These calculated values have been blurred a little, so none is exact

Calculations on Si migration by the interstitial mechanism in BN (space group P63/mmc) (hexagonal, charge 0, unpaired electrons: 2) with approximate HSE06 yield a migration barrier (within the (0 0 1) plane) of 0.13 eV.
With approximate HSE06, we obtain for Niᵢ diffusion in fluorite-type CaF₂ (charge state +2, unpaired electrons: 2) a migration barrier (in all three dimensions) of 2.17 eV.
Calculations on Fᵢ diffusion in rutile SnO₂ (charge state +1) with approximate r2SCAN yield a migration barrier (along [1 1 0]) of 2.18 eV.
Calculations on Mn migration by the vacancy mechanism in Cu (space group Fm-3m) (fcc, on Cu's site, paired with a vacancy of Cu) with approximate r2SCAN yield a migration barrier (in all three dimensions) of 0.45 eV.